Crystal	Symmetry	System	Method	Ionization potential (IP) [eV]
trigonal Th$_{9}$Ge$_{2}$N$_{14}$	P321, no. 150	(0001) slab, from the bulk band edges	ML-r²SCAN	3.7